Learned estimates of DFT results for real and hypothetical materials (not calculations).

ordered In$_{0.5}$Ga$_{1.5}$O$_{3}$ (R32)
functional: ML-DFT-r2SCAN
atomization energy per atom: 4.79 eV per atom

VK$_{4}$P$_{2}$S$_{9}$ (Cccm)
functional: ML-r²SCAN+rVV10
atomization energy per atom: 3.76 eV per atom

Re3S4Br (P21/c)
functional: ML-DFT-r2SCAN
atomization energy per atom: 5.12 eV per atom

ordered Ba$_{2}$Ge$_{0.5}$Si$_{0.5}$ (R-3m)
functional: ML-DFT-r2SCAN
atomization energy per atom: 3.28 eV per atom

ZrRhCu2 (P4/mmm)
functional: ML-DFT-r2SCAN
atomization energy per atom: 5.08 eV per atom

ZnGa2TeSe3 (P1)
functional: ML-r²SCAN+rVV10
atomization energy per atom: 3.28 eV per atom

ZrPtTeSe$_{6}$ (P1)
functional: ML-DFT-r2SCAN
atomization energy per atom: 3.89 eV per atom

Zn$_{2}$CdNaF$_{7}$ (Imma)
functional: ML-DFT-r2SCAN
atomization energy per atom: 3.65 eV per atom

SrBi25VThSe18S3 (P1)
functional: ML-r²SCAN+rVV10
atomization energy per atom: 3.19 eV per atom

ScAu$_{4}$Sr$_{2}$As$_{3}$ (P-4m2)
functional: ML-r²SCAN+rVV10
atomization energy per atom: 4.04 eV per atom

Hf5Ti5Ge6 (Amm2)
functional: ML-DFT-r2SCAN
atomization energy per atom: 5.71 eV per atom

Ca$_{2}$Sc$_{15}$Nb$_{3}$Sb$_{4}$Pt$_{21}$ (P3m1)
functional: ML-DFT-r2SCAN
atomization energy per atom: 5.93 eV per atom

AuIr$_{2}$Sc$_{6}$Te$_{3}$ (C2/m)
functional: ML-r²SCAN+rVV10
atomization energy per atom: 5.47 eV per atom

VLiCs$_{2}$I$_{6}$ (Imm2)
functional: ML-r²SCAN+rVV10
atomization energy per atom: 2.91 eV per atom

MoYAl2 (P4/mmm)
functional: ML-DFT-r2SCAN
atomization energy per atom: 4.50 eV per atom

NaIrBa$_{2}$N (P3m1)
functional: ML-r²SCAN+rVV10
atomization energy per atom: 4.06 eV per atom

InSmS$_{3}$ (R3c)
functional: ML-r²SCAN+rVV10
atomization energy per atom: 4.82 eV per atom

CeAgFrCl$_{6}$ (P3)
functional: ML-r²SCAN+rVV10
atomization energy per atom: 3.77 eV per atom

Rh2CoNi5 (I4/mmm)
functional: ML-DFT-r2SCAN
atomization energy per atom: 4.86 eV per atom

Ca7Mn12TlPt3Rh9 (P-62m)
functional: ML-DFT-r2SCAN
atomization energy per atom: 4.28 eV per atom

NiTa$_{3}$N (Cmcm)
functional: ML-DFT-r2SCAN
atomization energy per atom: 7.38 eV per atom

Hf4ZnBiC2 (P-6m2)
functional: ML-DFT-r2SCAN
atomization energy per atom: 6.25 eV per atom

ordered TiIn$_{1.5}$Al$_{1.5}$ (Pmmm)
functional: ML-DFT-r2SCAN
atomization energy per atom: 3.64 eV per atom

Ni$_{3}$Hf$_{2}$Mg$_{3}$ (P4/mmm)
functional: ML-DFT-r2SCAN
atomization energy per atom: 4.20 eV per atom